{"compound": "cubic SrTiO3 (110)/cubic Bi4Si3O12 (110) interface", "method": "ML-r²SCAN+rVV10", "remark": "this method failed a lab check", "work of separation [J m-2]": 1.1}
{"compound": "tetragonal YB4 (100)/hexagonal BaAgSb (10-10) interface", "method": "ML-r²SCAN+rVV10", "remark": "this method failed a lab check", "work of separation [J m-2]": 1.6}
{"compound": "cubic GaAs (110)/orthorhombic ThS2 (011) interface", "method": "ML-r²SCAN+rVV10", "remark": "this method failed a lab check", "work of separation [J m-2]": 0.6}
{"compound": "cubic NaI (100)/tetragonal Sr3Ti2O7 (001) interface", "method": "ML-r²SCAN+rVV10", "remark": "this method failed a lab check", "work of separation [J m-2]": 0.5}
{"compound": "monoclinic La2SiO5 (010)/tetragonal ZrSiO4 (110) interface", "method": "ML-r²SCAN+rVV10", "remark": "this method failed a lab check", "work of separation [J m-2]": 1.1}
{"compound": "hexagonal ZnO (11-20)/rhombohedral RbYS2 (10-14) interface", "method": "ML-r²SCAN+rVV10", "remark": "this method failed a lab check", "work of separation [J m-2]": 1.1}
{"compound": "cubic TiPtGe (110)/cubic Mg2Ge (110) interface, coincidence cell 2", "method": "ML-r²SCAN+rVV10", "remark": "this method failed a lab check", "work of separation [J m-2]": 2.7}
{"compound": "rhombohedral Bi2Se3 (0001)/orthorhombic RuSb2 (010) interface, coincidence cell 3", "method": "ML-r²SCAN+rVV10", "remark": "this method failed a lab check", "work of separation [J m-2]": 0.4}
{"compound": "Fm-3m ScN(100) on P-4m2 AlInP2(001) [zincblende (100)]", "method": "ML-r²SCAN+rVV10", "remark": "this method failed a lab check", "work of separation [J m-2]": 1.0}
{"compound": "monoclinic NdNbO4 (22-1)/orthorhombic Al4CO4 (010) interface", "method": "ML-r²SCAN+rVV10", "remark": "this method failed a lab check", "work of separation [J m-2]": 1.7}
{"compound": "hexagonal TaB2 (0001)/orthorhombic SrZnO2 (101) interface", "method": "ML-r²SCAN+rVV10", "remark": "this method failed a lab check", "work of separation [J m-2]": 1.8}
{"compound": "cubic Cu (100)/hexagonal In2Se3 (10-10) interface", "method": "ML-r²SCAN+rVV10", "remark": "this method failed a lab check", "work of separation [J m-2]": 1.3}
{"compound": "tetragonal NiF2 (100)/cubic Nb (110) interface", "method": "ML-r²SCAN+rVV10", "remark": "this method failed a lab check", "work of separation [J m-2]": 2.3}
{"compound": "HfO2 (011) [Pbca]/tetragonal Pt3Ge (101) interface", "method": "ML-r²SCAN+rVV10", "remark": "this method failed a lab check", "work of separation [J m-2]": 1.7}
{"compound": "tetragonal PrSF (001)/tetragonal HgCdTe2 (001) [zincblende (100)] interface", "method": "ML-r²SCAN+rVV10", "remark": "this method failed a lab check", "work of separation [J m-2]": 0.3}
{"compound": "rhombohedral B13C2 (0001)/monoclinic Ga4GeO8 (20-1) interface", "method": "ML-r²SCAN+rVV10", "remark": "this method failed a lab check", "work of separation [J m-2]": 1.8}
{"compound": "hexagonal Mg (10-10)/cubic ZnTe (100) interface", "method": "ML-r²SCAN+rVV10", "remark": "this method failed a lab check", "work of separation [J m-2]": 0.9}
{"compound": "Fm-3m SrSe(100) on Fd-3m Si(111)", "method": "ML-r²SCAN+rVV10", "remark": "this method failed a lab check", "work of separation [J m-2]": 1.0}
{"compound": "cubic AgBr (100)/orthorhombic Ag2GeS3 (110) interface, coincidence cell 2", "method": "ML-r²SCAN+rVV10", "remark": "this method failed a lab check", "work of separation [J m-2]": 0.5}
{"compound": "cubic Ag (110)/rhombohedral SbI3 (10-11) interface", "method": "ML-r²SCAN+rVV10", "remark": "this method failed a lab check", "work of separation [J m-2]": 0.8}
{"compound": "hexagonal WN (0001)/orthorhombic TlAgTe (001) interface", "method": "ML-r²SCAN+rVV10", "remark": "this method failed a lab check", "work of separation [J m-2]": 2.5}
{"compound": "tetragonal Ba4As2O (001)/tetragonal CdZnTe2 (100) [zincblende (110)] interface, coincidence cell 2", "method": "ML-r²SCAN+rVV10", "remark": "this method failed a lab check", "work of separation [J m-2]": 0.6}
{"compound": "cubic KI (110)/orthorhombic Ba3GeO (010) interface", "method": "ML-r²SCAN+rVV10", "remark": "this method failed a lab check", "work of separation [J m-2]": 0.5}
{"compound": "rhombohedral RbLuS2 (0001)/orthorhombic SrV2O6 (100) interface", "method": "ML-r²SCAN+rVV10", "remark": "this method failed a lab check", "work of separation [J m-2]": 0.5}
{"compound": "hexagonal Tm (0001)/tetragonal Ba2CaWO6 (101) interface, coincidence cell 3", "method": "ML-r²SCAN+rVV10", "remark": "this method failed a lab check", "work of separation [J m-2]": 1.5}
{"compound": "I4/mmm MoSi2(110) on P4mm BaTiO3(110)", "method": "ML-r²SCAN+rVV10", "remark": "this method failed a lab check", "work of separation [J m-2]": 1.4}
{"compound": "trigonal Ag2BaS2 (0001)/rhombohedral Sb2TeSe2 (0001) interface", "method": "ML-r²SCAN+rVV10", "remark": "this method failed a lab check", "work of separation [J m-2]": 0.5}
{"compound": "tetragonal CuInSe2 (110)/tetragonal ScVO4 (100) interface", "method": "ML-r²SCAN+rVV10", "remark": "this method failed a lab check", "work of separation [J m-2]": 0.5}
{"compound": "cubic Cu (100)/cubic RbCl (100) interface", "method": "ML-r²SCAN+rVV10", "remark": "this method failed a lab check", "work of separation [J m-2]": 0.4}
{"compound": "orthorhombic Y3GaO6 (110)/cubic Cu3Au (110) interface, coincidence cell 3", "method": "ML-r²SCAN+rVV10", "remark": "this method failed a lab check", "work of separation [J m-2]": 1.5}
{"compound": "cubic TiIr3 (110)/tetragonal InGaP2 (112) [zincblende (110)] interface", "method": "ML-r²SCAN+rVV10", "remark": "this method failed a lab check", "work of separation [J m-2]": 3.7}
{"compound": "cubic Al (100)/monoclinic Zn2V2O7 (021) interface", "method": "ML-r²SCAN+rVV10", "remark": "this method failed a lab check", "work of separation [J m-2]": 1.6}